Machine-learning estimates, not calculations

{"compound": "α-alumina", "space_group": "R-3c", "system": "arsenic atom occupying an aluminum lattice site paired with a barium atom occupying an aluminum lattice site", "method": "estimated HSE06", "remark": "shallow levels aren't counted", "(−1/−3) transition level above the valence band [eV]": 6.38}
{"compound": "m-zirconia", "system": "hafnium atom occupying a zirconium lattice site paired with an indium atom occupying a zirconium lattice site", "method": "ML-predicted HSE06", "association energy ((Hf_Zr-In_Zr) (q = 0) from Hf_Zr (q = 0) + In_Zr (q = 0), energy cost of separating the pair) [eV]": -0.02}
{"compound": "beta-Si3N4", "space_group": "P63/m", "system": "Al on Si's site next to Ga on Si's site", "method": "estimated HSE06", "association energy ((Al_Si-Ga_Si) (q = -2) from Al_Si (q = -1) + Ga_Si (q = -1), energy cost of separating the pair) [eV]": -0.74}
{"compound": "4H-silicon carbide", "space_group": "P63mc", "system": "nitrogen atom occupying a carbon lattice site paired with an antimony atom occupying a carbon lattice site", "method": "ML-predicted HSE06", "association energy (neutral defects, energy cost of separating the pair) [eV]": 0.56}
{"compound": "C", "space_group": "Fd-3m", "system": "B on C's site next to Si on C's site", "method": "surrogate HSE06", "association energy ((B_C-Si_C) (q = +1) from B_C (q = -1) + Si_C (q = 0) + 2 h⁺, energy cost of separating the pair) [eV]": 0.58}
{"compound": "bixbyite indium oxide", "space_group": "Ia-3", "system": "iron atom occupying an indium lattice site paired with a germanium atom occupying an indium lattice site", "method": "ML-HSE06", "association energy (Fermi level at the conduction band minimum, energy cost of separating the pair) [eV]": 0.37}
{"compound": "GaSb", "space_group": "F-43m", "system": "Mo migration by the interstitial mechanism, zinc-blende, charge +3", "method": "estimated HSE06", "migration barrier [eV]": 1.6}
{"compound": "α-gallium nitride", "system": "lutetium atom occupying a gallium lattice site paired with hydrogen in an interstitial position", "method": "ML-estimated HSE06", "association energy (Fermi level in the middle of the gap, energy cost of separating the pair) [eV]": 0.52}